Predictions of a model fitted to DFT for possibly hypothetical materials.

Within ML-r2SCAN meta-GGA, a crystalline Nb3HfC4 gate on amorphous zirconia (remark: a learned potential made the glass) is found to have an unrelaxed interfacial separation energy per unit area of 1.91 J/m².

Within ML-r2SCAN meta-GGA, a crystalline WMoC2 gate on amorphous hafnium silicate, with 7 O/nm² at the interface (remark: a learned potential made the glass) is found to have an unrelaxed interfacial separation energy per unit area of 1.40 J/m².

a Sc3Mo gate on amorphous hafnium silicate was studied in ML-r2SCAN meta-GGA (remark: a learned potential made the glass), where its unrelaxed interfacial separation energy per unit area equals 3.29 J/m².

an Al3Mn gate on amorphous zirconia was studied in ML-r2SCAN meta-GGA (remark: a learned potential made the glass), where its unrelaxed interfacial separation energy per unit area equals 1.82 J/m².